Estimates, from a fitted model

Columns: ML-estimated band gap [eV]; ML-estimated volume per atom [Å³]; ML-estimated Young's modulus [GPa]; ML-estimated heat of formation [eV/atom]; ML-estimated Debye θ [K]
Ca2InO6Sb, 4.0 12.45 195 -2.53 508
F8O8Ti3, 3.3 13.27 43.5 -2.40 327
In2Na4Se6Zn (C2, #5), 2.5 26.5 31.8 -1.01 193
Se0.3Te0.7, 0.71 31.0 39.0 -0.03 154
BaH3LiPd, 2.1 13.91 69 -0.55 299
CaTi0.92Si0.08O3, 3.3 11.14 256 -3.44 633
CdI3O6Rb, 2.7 18.97 44.1 -0.85 190
H8SnC3Cl4N6, 3.8 13.78 14.1 -0.20 216